Surrogate-model predictions:

* LaNiSb (space group P63/mmc), neutral Sb vacancy, Sb-rich: ML-r2SCAN E_f 4.34 eV
* MgPd2K2 (space group Pmmn), (010) surface: ML-RPBE H adsorption energy (RPBE) -0.16 eV
* Sr2PdAl2 (space group P-6): ML-r2SCAN+rVV10 ħω_p 3.28 eV
* ScZn12/CdTe(001) interface: ML-r2SCAN energy per unit interface area 0.49 J/m²